Estimated by a model fitted to DFT

We ran ML-r2SCAN+rVV10 on Fm-3m Pb(111) on P21212 Pd7Se4(010) and found that its work of separation is 1.95 J/m².

When Pnma MoGe2(001) on F-43m AlAs(110) is calculated with ML-r2SCAN+rVV10 (remark: this method failed a lab check: work of separation), the work of separation is 1.69 J/m².

When P63/mcm Zr5Si3(10-10) on top of P41212 MgAs4(101) is calculated with ML-r2SCAN+rVV10 (remark: this method failed a lab check: work of separation), the work of separation is 2.43 J/m².

When P21/m HfS3(001) on top of F-43m BeTe(110) is calculated with ML-r2SCAN+rVV10, the work of separation is 0.21 J/m².